ML-HSE06 hybrid DFT gives amorphous gallium-arsenic-tellurium-selenium-sulfur (14 at.% Ga, 12 at.% As, 48 at.% Te, 9 at.% Se and 17 at.% S) (remark: a learned potential made the glass) an estimated E<sub>g</sub> (without band tails) of 1.45 eV.
ML-r2SCAN+rVV10 gives amorphous tin-aluminum-tellurium (55 at.% Sn, 19 at.% Al and 26 at.% Te) (remark: a learned potential made the glass) an energy of formation of -0.06 eV/atom.
ML-r2SCAN meta-GGA predicts that Be<sub>2</sub>GeSiP<sub>4</sub> in I-4 has an effective mass of a hole (m*<sub>h</sub>) of 0.41 m_0.
ML-r2SCAN on a learned potential's paths predicts that nitrogen vacancy (Vac<sub>N</sub>) diffusion in Ti<sub>2</sub>InN in P6<sub>3</sub>/mmc (path: the easiest) has a barrier height for migration of 3.31 eV.
ML-r2SCAN+rVV10 gives a NiSi<sub>2</sub>(110) contact to 1L PtS<sub>2</sub> an unrelaxed separation energy per unit area of 0.51 J/m².
ML-r2SCAN+rVV10 with HSE06 band edges predicts that P4/nmm CuMnAs(110) on Ia-3 Y2O3(110) (remark: this method failed a lab check) has an electron Schottky barrier of 1.95 eV.
ML-r2SCAN+U gives CrV<sub>2</sub>O<sub>7</sub> in C2 an incompressibility of 98 GPa.
ML-r2SCAN meta-GGA gives the Ni<sub>3</sub>Sn<sub>4</sub>/SiGe(001) metal-semiconductor junction an interface energy per unit area of 0.78 J/m².
ML-r2SCAN meta-GGA gives BaPoO<sub>3</sub> in P6<sub>3</sub>/mmc (remark: without LO-TO splitting) an ω<sub>max</sub>(Γ) of 623 1/cm.
ML-r2SCAN+rVV10 predicts that P63/mmc Sr(10-10) on Cmcm ZrGe2(021) (remark: this method failed a lab check) has a work of interfacial separation of 1.80 J/m².
ML-r2SCAN meta-GGA predicts that Y<sub>3</sub>Mg<sub>4</sub>Ag in P4/mmm has a shear modulus of elasticity of 24.5 GPa.
ML-HSE06 hybrid DFT predicts that Sn(PO<sub>4</sub>)I in C2/c has an estimated VBM–CBM gap of 2.96 eV.
ML-r2SCAN meta-GGA gives Ba<sub>2</sub>Au<sub>2</sub>Si in C2/m an estimated VBM–CBM gap of 0.00 eV.
ML-r2SCAN+rVV10 gives a dilute Co solute in Bi in C2/m a solution energy E<sub>sol</sub> (elemental solute reference) of 1.84 eV.
ML-r2SCAN+rVV10 gives the (01-12) surface of Li21Hf2Al3Ni9Ge13 in P-3m1 a work function Φ of 3.48 eV.
ML-r2SCAN meta-GGA predicts that Vac<sub>Si</sub><sup>0</sup> in Sc<sub>2</sub>ReSi<sub>2</sub> in P4/mbm (Si-rich) has a defect formation energy of 3.34 eV.
ML-r2SCAN+rVV10 with HSE06 band edges predicts that W<sub>Sb</sub> in Sr<sub>2</sub>MgBiSb in Cmc2<sub>1</sub> (at the allowed chemical potentials that minimize its formation energy) (remark: further charges may be stable) has an E<sub>form</sub> (E<sub>F</sub> at midgap) of 3.24 eV.
ML-r2SCAN+rVV10 with HSE06 band edges gives the Fd-3m La<sub>2</sub>Hf<sub>2</sub>O<sub>7</sub>(110)/Fm-3m CdO(100) interface a ΔE<sub>v</sub> (La<sub>2</sub>Hf<sub>2</sub>O<sub>7</sub> relative to CdO) of -0.58 eV.
ML-r2SCAN meta-GGA predicts that an Au<sub>2</sub>PN<sub>3</sub>(010) slab in Cmc2<sub>1</sub> has a surface energy per unit area of 0.68 J/m².
ML-r2SCAN+rVV10 gives the Pb(111)/ThO<sub>2</sub>(110) (fluorite structure) interface (remark: this method failed a lab check) a work of separation (WoS) of 0.62 J/m².
ML-r2SCAN+rVV10 gives Rb<sub>2</sub>InS<sub>3</sub> in C2/m a formation energy from the elements of -1.10 eV/atom.
ML-r2SCAN+rVV10 predicts that a Na<sub>3</sub>NbS<sub>4</sub>(120) slab in Fdd2 has an ionization energy of 5.34 eV.
ML-r2SCAN+rVV10 predicts that a Sc<sub>2</sub>TiSiO<sub>7</sub>(101) slab in Imm2 has an ionization energy of 7.05 eV.
ML-r2SCAN+rVV10 with HSE06 band edges predicts that the P3<sub>2</sub>21 SiO<sub>2</sub>(10-10)/Pn-3m Cu<sub>2</sub>O(110) interface has a ΔE<sub>v</sub> (SiO<sub>2</sub> relative to Cu<sub>2</sub>O) of -3.35 eV.